melt-quenched amorphous tungsten boron oxynitride (B/(W+B) = 0.05, N/(N+O) = 0.22) by ML-r2SCAN+rVV10 (remark: a learned potential made the glass) → density ρ 6.49 g/cm³
amorphous Mg76Si24 oxynitride with 40% N by ML-DFT-HSE06 (remark: a learned potential made the glass) → predicted band gap E_g including band-tail states 3.36 eV
(B,Tm)O_x-inserted amorphous SiO2/HfO2 (inserted cations: 75% B, 25% Tm) by ML-DFT-r2SCAN (remark: a learned potential made the glass; this method failed a lab check; the HfO2 is largely crystalline) → ΔV_T -0.189 V
copper(111)/tungsten diselenide monolayer contact by ML-r2SCAN+rVV10 with HSE06 band edges (remark: this method failed a lab check) → electron barrier height 0.65 eV
AlPt2Zr3 (space group P4/mmm) by ML-DFT-r2SCAN → Drude plasma energy ħΩ_p 4.55 eV
Au4In2Na (space group P2_1/c), neutral sodium vacancy defect, Na-rich regime by ML-DFT-r2SCAN → E_f 1.42 eV
film of molybdenum(110) on orthorhombic perovskite-type lanthanum scandate (010) by ML-r2SCAN+rVV10 (remark: this method failed a lab check) → ideal work of separation (W_sep) 1.81 J/m^2
CNiZr3 (space group F-43m) by ML-DFT-r2SCAN → bulk modulus B_0 149 GPa
Br6VY (space group P-31c) by ML-DFT-r2SCAN → modulus of rigidity 5.9 GPa
(110)-oriented MoRuV2 surface (space group Ia-3) by ML-r2SCAN+rVV10 → workfunction 4.61 eV
As3Mg5O14 (space group R3) by ML-DFT-r2SCAN → predicted E_gap 0.88 eV
Al5LaS12Sb2 (space group Cm) by ML-r2SCAN+rVV10 → predicted E_gap 2.66 eV
melt-quenched amorphous Se0.43Si0.36As0.21 by ML-r2SCAN+rVV10 (remark: a learned potential made the glass) → density ρ 3.50 g/cm³
Cd0.3125Hg0.6875Te/Hg0.5Mg0.5Se0.4375Te0.5625 heterojunction, pseudomorphic on CdTe(001) by ML-HSE06+SOC (remark: this method failed a lab check) → conduction band discontinuity ΔE_c (positive if higher in the second layer) 0.42 eV
Bi2O6Te (space group P4_2/mnm) by ML-DFT-r2SCAN → electron effective mass 0.60 mₑ
melt-quenched amorphous Si0.5Al0.2B0.19P0.11O1.86 by ML-r2SCAN+rVV10 (remark: a learned potential made the glass) → density ρ 2.24 g/cm³